ZnAlGaSe4 (Cm), neutral Se vacancy, Se-rich by ML-r²SCAN -> ΔEf 2.27 eV
AlSiTe3 (P-31m) by ML-r2SCAN+rVV10 -> bulk elastic modulus 29.0 GPa
a-HfO₂-SiO₂-BaO (26 mol% SiO₂ and 16 mol% BaO, balance HfO₂) by ML-r2SCAN+rVV10 (remark: a learned potential made the glass) -> E_form -3.49 eV atom⁻¹
PbSnO3/KTaO3 on LSAT(001) by an ML model of a dielectric-dependent hybrid + SOC (remark: this method failed a lab check) -> conduction band offset (second layer relative to the first layer) -0.15 eV
K₄Te₃(100) surface (Pnnm), from the bulk band edges by ML-r2SCAN+rVV10 -> valence band maximum below the vacuum level 3.20 eV
MgCd2Se3 (Cc), (010) surface, from the bulk band edges by ML-HSE06 -> valence band maximum below the vacuum level 6.57 eV
Lu₂Ge₂O₇ (R3m) by ML-r²SCAN -> electronic contribution to the dielectric constant 3.73
monoclinic Al₂Lu₄O₉, vacancy on the aluminum sublattice (V_{Al}), at the chemical potential limit most favorable to the defect by ML-r2SCAN with HSE06 band edges (remark: further charges may be stable) -> defect formation energy E^f for a mid-gap Fermi level 3.28 eV
RuNb₃P₆O₂₄ (R3) by ML-r²SCAN -> CBM effective mass 12.7 m_0
In (101)/Nb-terminated 211 MAX-type Nb₂AlC (0001) interface by ML-r2SCAN+rVV10 (remark: this method failed a lab check) -> ideal work of separation (W_sep) 3.18 J/m2
ZnLa₂BaS₅ (I4/mcm), aluminum-for-zinc substitution (Al_{Zn}) by ML-r2SCAN with HSE06 band edges (remark: further charges may be stable) -> (+1/0) level relative to the valence band maximum 2.34 eV
AuMgCsSe₂ (Cmme), native cesium interstitial (Csᵢ) by ML-HSE06 (remark: further charges may be stable) -> (+1/0) level relative to the valence band maximum 2.55 eV